Estimated by a model fitted to DFT

1. iridium(001) bonded to yttrium fluoride (111): ML-r²SCAN+rVV10 (remark: this method failed a lab check: a work of adhesion's change between two substrates) work of interfacial separation per unit area 0.7 J/m2
2. zinc telluride (111)A on top of potassium lanthanum sulfide (0001): ML-r²SCAN+rVV10 interface separation energy 0.3 J/m2
3. Ta$_{2}$Se(001) on top of Ca$_{4}$As$_{2}$O(001): ML-r²SCAN+rVV10 (remark: this method failed a lab check: work of separation) interface separation energy 0.5 J/m2
4. fcc cobalt(111) on top of SrCu$_{2}$O$_{2}$(100): ML-r²SCAN+rVV10 (remark: this method failed a lab check: work of separation) interface separation energy 1.4 J/m2
5. P63/mcm Hf5Si3(0001) on Pmn21 Cu2HgSiSe4(010): ML-r²SCAN+rVV10 (remark: this method failed a lab check: work of separation) interface separation energy 2.6 J/m2
6. AuSn$_{4}$(010) on top of Ta$_{2}$Se$_{3}$(10$\bar{1}$): ML-r²SCAN+rVV10 interface separation energy 0.5 J/m2
7. niobium monoboride (111) on top of lanthanum oxyorthosilicate (010): ML-r²SCAN+rVV10 (remark: this method failed a lab check: work of separation) interface separation energy 1.5 J/m2
8. Pmmn TaNi3(100) on I4/mmm In(101): ML-r²SCAN+rVV10 interface separation energy 2.6 J/m2